Approximate values from a learned model.

ML-HSE06 + spin-orbit coupling run on CdₓMg₁₋ₓS (x = 0.0625)/In₀.₄₃₇₅Al₀.₃₇₅Ga₀.₁₈₇₅P heterojunction, (001) orientation, at the in-plane lattice constant of GaAs₀.₈₇₅P₀.₁₂₅ (remark: this method failed a lab check) finished: valence band discontinuity ΔE_v (positive if higher in Cd₀.₀₆₂₅Mg₀.₉₃₇₅S) = -1.84 eV
ML-HSE06 + spin-orbit coupling run on InSb/CdₓMg₁₋ₓTe (x = 0.125) heterojunction, (001) orientation, at the in-plane lattice constant of In₀.₈₇₅Al₀.₁₂₅Sb (remark: this method failed a lab check) finished: valence band discontinuity ΔE_v (positive if higher in InSb) = 1.34 eV
ML-HSE06 + spin-orbit coupling run on Al₀.₀₆₂₅Ga₀.₉₃₇₅As₀.₁₈₇₅Sb₀.₈₁₂₅/Al₀.₈₇₅Ga₀.₁₂₅As₀.₅Sb₀.₅ heterojunction, (001) orientation, at the in-plane lattice constant of GaSb (remark: this method failed a lab check) finished: valence band discontinuity ΔE_v (positive if higher in Al₀.₀₆₂₅Ga₀.₉₃₇₅As₀.₁₈₇₅Sb₀.₈₁₂₅) = 0.48 eV
ML-HSE06 + spin-orbit coupling run on In0.6875Ga0.3125P/In0.3125Al0.6875P on GaAs(001) (remark: this method failed a lab check) finished: valence band discontinuity ΔE_v (positive if higher in In₀.₆₈₇₅Ga₀.₃₁₂₅P) = 0.38 eV
ML-HSE06 + spin-orbit coupling run on GaAs₁₋ₓPₓ (x = 0.25)/AlₓGa₁₋ₓAs (x = 0.9375) heterojunction, (001) orientation, at the in-plane lattice constant of InP (remark: this method failed a lab check) finished: valence band discontinuity ΔE_v (positive if higher in GaAs₀.₇₅P₀.₂₅) = 0.50 eV
ML-HSE06 + spin-orbit coupling run on InₓAl₁₋ₓP (x = 0.5)/AlAs₀.₅P₀.₁₈₇₅Sb₀.₃₁₂₅ heterojunction, (001) orientation, at the in-plane lattice constant of GaAs (remark: this method failed a lab check) finished: valence band discontinuity ΔE_v (positive if higher in In₀.₅Al₀.₅P) = -0.79 eV
ML-HSE06 + spin-orbit coupling run on GaAs₁₋ₓSbₓ (x = 0.9375)/GaAs heterojunction, (001) orientation, at the in-plane lattice constant of In₀.₈₁₂₅Al₀.₁₈₇₅P (remark: this method failed a lab check) finished: valence band discontinuity ΔE_v (positive if higher in GaAs₀.₀₆₂₅Sb₀.₉₃₇₅) = 0.79 eV
ML-HSE06 + spin-orbit coupling run on In₀.₃₁₂₅Ga₀.₆₈₇₅As₀.₂₅Sb₀.₇₅/InₓAl₁₋ₓP (x = 0.75) heterojunction, (110) orientation, at the in-plane lattice constant of InP (remark: this method failed a lab check) finished: valence band discontinuity ΔE_v (positive if higher in In₀.₃₁₂₅Ga₀.₆₈₇₅As₀.₂₅Sb₀.₇₅) = 1.31 eV
ML-HSE06 + spin-orbit coupling run on InₓAl₁₋ₓAs (x = 0.375)/In₀.₁₂₅Al₀.₃₇₅Ga₀.₅Sb heterojunction, (001) orientation, at the in-plane lattice constant of GaSb (remark: this method failed a lab check) finished: valence band discontinuity ΔE_v (positive if higher in In₀.₃₇₅Al₀.₆₂₅As) = -0.62 eV
ML-HSE06 + spin-orbit coupling run on In₀.₅₆₂₅Ga₀.₄₃₇₅As₀.₆₈₇₅Sb₀.₃₁₂₅/In₀.₈₁₂₅Ga₀.₁₈₇₅As₀.₈₁₂₅P₀.₁₈₇₅ heterojunction, (110) orientation, at the in-plane lattice constant of GaAs (remark: this method failed a lab check) finished: valence band discontinuity ΔE_v (positive if higher in In₀.₅₆₂₅Ga₀.₄₃₇₅As₀.₆₈₇₅Sb₀.₃₁₂₅) = 0.47 eV
ML-HSE06 + spin-orbit coupling run on In₀.₁₈₇₅Al₀.₀₆₂₅Ga₀.₇₅As/GaSb heterojunction, (110) orientation, at the in-plane lattice constant of InP (remark: this method failed a lab check) finished: valence band discontinuity ΔE_v (positive if higher in In₀.₁₈₇₅Al₀.₀₆₂₅Ga₀.₇₅As) = -0.82 eV
ML-HSE06 + spin-orbit coupling run on Hg₀.₆₈₇₅Mg₀.₃₁₂₅Se₀.₁₈₇₅Te₀.₈₁₂₅/InSb heterojunction, (001) orientation, at the in-plane lattice constant of MgTe (remark: this method failed a lab check) finished: valence band discontinuity ΔE_v (positive if higher in Hg₀.₆₈₇₅Mg₀.₃₁₂₅Se₀.₁₈₇₅Te₀.₈₁₂₅) = -0.57 eV
ML-HSE06 + spin-orbit coupling run on In0.625Al0.375As0.875P0.125/In0.5Al0.0625Ga0.4375As on AlAs0.4375Sb0.5625(001) (remark: this method failed a lab check) finished: valence band discontinuity ΔE_v (positive if higher in In₀.₆₂₅Al₀.₃₇₅As₀.₈₇₅P₀.₁₂₅) = -0.22 eV
ML-HSE06 + spin-orbit coupling run on Al₀.₁₈₇₅Ga₀.₈₁₂₅P₀.₈₇₅Sb₀.₁₂₅/In₀.₁₈₇₅Ga₀.₈₁₂₅As₀.₃₁₂₅P₀.₆₈₇₅ heterojunction, (001) orientation, at the in-plane lattice constant of In₀.₄₃₇₅Al₀.₅₆₂₅As₀.₄₃₇₅P₀.₅₆₂₅ (remark: this method failed a lab check) finished: valence band discontinuity ΔE_v (positive if higher in Al₀.₁₈₇₅Ga₀.₈₁₂₅P₀.₈₇₅Sb₀.₁₂₅) = 0.08 eV
ML-HSE06 + spin-orbit coupling run on In₀.₁₈₇₅Ga₀.₈₁₂₅As₀.₆₈₇₅Sb₀.₃₁₂₅/In₀.₄₃₇₅Al₀.₁₂₅Ga₀.₄₃₇₅As heterojunction, (001) orientation, at the in-plane lattice constant of InP (remark: this method failed a lab check) finished: valence band discontinuity ΔE_v (positive if higher in In₀.₁₈₇₅Ga₀.₈₁₂₅As₀.₆₈₇₅Sb₀.₃₁₂₅) = 0.36 eV
ML-HSE06 + spin-orbit coupling run on CdTe/MgS₁₋ₓTeₓ (x = 0.875) heterojunction, (001) orientation, at the in-plane lattice constant of CdTe (remark: this method failed a lab check) finished: valence band discontinuity ΔE_v (positive if higher in CdTe) = 0.61 eV
ML-HSE06 + spin-orbit coupling run on MgS0.25Te0.75/Al0.9375Ga0.0625Sb on GaSb(110) (remark: this method failed a lab check) finished: valence band discontinuity ΔE_v (positive if higher in MgS₀.₂₅Te₀.₇₅) = -1.41 eV
ML-HSE06 + spin-orbit coupling run on Al₀.₉₃₇₅Ga₀.₀₆₂₅As₀.₉₃₇₅Sb₀.₀₆₂₅/InₓAl₁₋ₓP (x = 0.75) heterojunction, (001) orientation, at the in-plane lattice constant of In₀.₆₈₇₅Al₀.₃₁₂₅P (remark: this method failed a lab check) finished: valence band discontinuity ΔE_v (positive if higher in Al₀.₉₃₇₅Ga₀.₀₆₂₅As₀.₉₃₇₅Sb₀.₀₆₂₅) = 0.24 eV
ML-HSE06 + spin-orbit coupling run on InₓGa₁₋ₓAs (x = 0.9375)/AlSb heterojunction, (001) orientation, at the in-plane lattice constant of InAs₀.₂₅Sb₀.₇₅ (remark: this method failed a lab check) finished: valence band discontinuity ΔE_v (positive if higher in In₀.₉₃₇₅Ga₀.₀₆₂₅As) = 0.02 eV
ML-HSE06 + spin-orbit coupling run on HgₓCd₁₋ₓSe (x = 0.25)/AlSb heterojunction, (001) orientation, at the in-plane lattice constant of Zn₀.₃₇₅Cd₀.₆₂₅Se (remark: this method failed a lab check) finished: valence band discontinuity ΔE_v (positive if higher in Hg₀.₂₅Cd₀.₇₅Se) = -1.01 eV
ML-HSE06 + spin-orbit coupling run on Hg₀.₅₆₂₅Zn₀.₄₃₇₅S₀.₃₁₂₅Te₀.₆₈₇₅/ZnₓCd₁₋ₓSe (x = 0.0625) heterojunction, (110) orientation, at the in-plane lattice constant of GaP (remark: this method failed a lab check) finished: valence band discontinuity ΔE_v (positive if higher in Hg₀.₅₆₂₅Zn₀.₄₃₇₅S₀.₃₁₂₅Te₀.₆₈₇₅) = 0.92 eV
ML-HSE06 + spin-orbit coupling run on HgₓCd₁₋ₓS (x = 0.5)/InₓGa₁₋ₓAs (x = 0.625) heterojunction, (110) orientation, at the in-plane lattice constant of InP (remark: this method failed a lab check) finished: valence band discontinuity ΔE_v (positive if higher in Hg₀.₅Cd₀.₅S) = -0.94 eV
ML-HSE06 + spin-orbit coupling run on GaAs/GaP heterojunction, (110) orientation, at the in-plane lattice constant of InP (remark: this method failed a lab check) finished: valence band discontinuity ΔE_v (positive if higher in GaAs) = 0.25 eV
ML-HSE06 + spin-orbit coupling run on In₀.₅Ga₀.₅As₀.₅₆₂₅P₀.₄₃₇₅/ZnSe heterojunction, (001) orientation, at the in-plane lattice constant of InP (remark: this method failed a lab check) finished: valence band discontinuity ΔE_v (positive if higher in In₀.₅Ga₀.₅As₀.₅₆₂₅P₀.₄₃₇₅) = 0.58 eV
ML-HSE06 + spin-orbit coupling run on InₓAl₁₋ₓP (x = 0.875)/GaAs heterojunction, (001) orientation, at the in-plane lattice constant of GaAs (remark: this method failed a lab check) finished: valence band discontinuity ΔE_v (positive if higher in In₀.₈₇₅Al₀.₁₂₅P) = -0.39 eV
ML-HSE06 + spin-orbit coupling run on In₀.₁₂₅Al₀.₈₇₅As₀.₆₈₇₅Sb₀.₃₁₂₅/AlAs heterojunction, (001) orientation, at the in-plane lattice constant of GaAs (remark: this method failed a lab check) finished: valence band discontinuity ΔE_v (positive if higher in In₀.₁₂₅Al₀.₈₇₅As₀.₆₈₇₅Sb₀.₃₁₂₅) = 0.73 eV
ML-HSE06 + spin-orbit coupling run on Al0.3125Ga0.6875As0.625Sb0.375/GaAs on InP(001) (remark: this method failed a lab check) finished: valence band discontinuity ΔE_v (positive if higher in Al₀.₃₁₂₅Ga₀.₆₈₇₅As₀.₆₂₅Sb₀.₃₇₅) = 0.03 eV
ML-HSE06 + spin-orbit coupling run on InₓAl₁₋ₓAs (x = 0.0625)/In₀.₃₁₂₅Al₀.₅Ga₀.₁₈₇₅As heterojunction, (110) orientation, at the in-plane lattice constant of GaAs (remark: this method failed a lab check) finished: valence band discontinuity ΔE_v (positive if higher in In₀.₀₆₂₅Al₀.₉₃₇₅As) = -0.36 eV
ML-HSE06 + spin-orbit coupling run on InP/In0.6875Al0.3125As on GaAs(110) (remark: this method failed a lab check) finished: valence band discontinuity ΔE_v (positive if higher in InP) = -0.38 eV
ML-HSE06 + spin-orbit coupling run on AlAs₁₋ₓSbₓ (x = 0.125)/ZnS heterojunction, (001) orientation, at the in-plane lattice constant of InP (remark: this method failed a lab check) finished: valence band discontinuity ΔE_v (positive if higher in AlAs₀.₈₇₅Sb₀.₁₂₅) = 0.94 eV
ML-HSE06 + spin-orbit coupling run on Si₀.₄₆₈₇₅Ge₀.₅Sn₀.₀₃₁₂₅/Si₁₋ₓGeₓ (x = 0.15625) heterojunction, (110) orientation, at the in-plane lattice constant of Si₀.₈₇₅Sn₀.₁₂₅ (remark: this method failed a lab check) finished: valence band discontinuity ΔE_v (positive if higher in Si₀.₄₆₈₇₅Ge₀.₅Sn₀.₀₃₁₂₅) = 0.26 eV
ML-HSE06 + spin-orbit coupling run on Si₀.₅₆₂₅Ge₀.₄₀₆₂₅Sn₀.₀₃₁₂₅/GaAs₁₋ₓSbₓ (x = 0.125) heterojunction, (001) orientation, at the in-plane lattice constant of Si (remark: this method failed a lab check) finished: valence band discontinuity ΔE_v (positive if higher in Si₀.₅₆₂₅Ge₀.₄₀₆₂₅Sn₀.₀₃₁₂₅) = -0.17 eV